Learned estimates of DFT results for real and hypothetical materials (not first-principles results).

We ran ML-DFT (r2SCAN) on BaSnB₂S₆ [No. 148] and found that its lattice vibrational free energy at 600 K is -107 meV/atom.
We ran ML-DFT (r2SCAN) on Te₂PdSe₂S₄ [No. 2] and found that its lattice vibrational free energy at 600 K is -173 meV/atom.
When Sm₂TeO₆ [No. 15] is calculated with ML-DFT (r2SCAN), the lattice vibrational free energy at 600 K is -52 meV/atom.
We ran ML-DFT (r2SCAN) on Rb14Li2Hf15SiO40 [P-1] and found that its lattice vibrational free energy at 600 K is -87 meV/atom.
When NH₄AlAsO₄F [No. 9] is calculated with ML-r2SCAN+rVV10, the lattice vibrational free energy at 600 K is 93 meV/atom.
When CdYSbSe [No. 160] is calculated with ML-r2SCAN+rVV10, the lattice vibrational free energy at 600 K is -218 meV/atom.
We ran ML-r2SCAN+rVV10 on CdAl₂SnAs₄ [No. 121] and found that its lattice vibrational free energy at 600 K is -150 meV/atom.
We ran ML-DFT (r2SCAN) on Li₂Hf₂RhPtAlSn [No. 160] and found that its lattice vibrational free energy at 600 K is -133 meV/atom.
We ran ML-DFT (r2SCAN) on RaGe₄O₉ [No. 5] and found that its lattice vibrational free energy at 600 K is -37 meV/atom.
We ran ML-r2SCAN+rVV10 on PtS2 [C2] and found that its lattice vibrational free energy at 600 K is -100 meV/atom.
When Ca₂RhPd₂ [No. 71] is calculated with ML-DFT (r2SCAN), the lattice vibrational free energy at 600 K is -185 meV/atom.
When Y₂SeO₆ [No. 150] is calculated with ML-DFT (r2SCAN), the lattice vibrational free energy at 600 K is -36 meV/atom.
We ran ML-r2SCAN+U on CaMnO₂ [No. 59] and found that its lattice vibrational free energy at 600 K is -74 meV/atom.
We ran ML-DFT (r2SCAN) on Ti2HN [P4/mmm] and found that its lattice vibrational free energy at 600 K is 19 meV/atom.
When LaBiSe [No. 62] is calculated with ML-DFT (r2SCAN), the lattice vibrational free energy at 600 K is -228 meV/atom.
We ran ML-DFT (r2SCAN) on LiCuNbO4 [Imma] and found that its lattice vibrational free energy at 600 K is -43 meV/atom.
When KYSe₃O₈ [No. 156] is calculated with ML-r2SCAN+U, the lattice vibrational free energy at 600 K is -85 meV/atom.
When KCuNbO₄ [No. 64] is calculated with ML-DFT (r2SCAN), the lattice vibrational free energy at 600 K is -75 meV/atom.
When Ca₂InSc₂ [No. 71] is calculated with ML-DFT (r2SCAN), the lattice vibrational free energy at 600 K is -186 meV/atom.
When Li₆MgTe₄ [No. 63] is calculated with ML-r2SCAN+rVV10, the lattice vibrational free energy at 600 K is -150 meV/atom.
When SrGeO₂ [No. 26] is calculated with ML-r2SCAN+rVV10, the lattice vibrational free energy at 600 K is -93 meV/atom.
When Fe10CoC4Cl6O17 [Pmma] is calculated with ML-r2SCAN+U+rVV10, the lattice vibrational free energy at 600 K is -49 meV/atom.
When Mg₂ZrTiGe₂O₁₀ [No. 2] is calculated with ML-DFT (r2SCAN), the lattice vibrational free energy at 600 K is -28 meV/atom.
When BaZnTi₂N₄ [No. 146] is calculated with ML-DFT (r2SCAN), the lattice vibrational free energy at 600 K is -55 meV/atom.